Estimates, from a fitted model

compound | ML-estimated Young's modulus [GPa]
Ru0.55Pt3.45: 208
Pt5.6Rh0.4: 170
Yb2CdGe2: 88
Al6N: 128
TiRe0.01Hf3.99CN4: 427
BiAsS4 (#141): 39.2
CrO: 161
Cu0.6Ag0.4: 101